monoclinic As₆Cu₃Nb₃Rh₃W (Pm, no. 6)
functional: ML-r2SCAN
cohesive energy: 4.97 eV per atom

Ba10Sr5Sb6O6 (P4/mmm), at 300 K
functional: ML-r2SCAN+rVV10
median group speed of heat-conducting phonon modes: 1.82 km/s

orthorhombic InPSi₂ (Pca2₁, no. 29)
functional: ML-r2SCAN shifted to the HSE06 gap+SOC
refractive index n in the crystallographic c direction at λ = 589 nm: 3.94

tetragonal intermetallic Sr₂Ni₃PtSn₄ (P4̄m2, no. 115)
functional: ML-r2SCAN
Pugh ratio (K/G): 2.93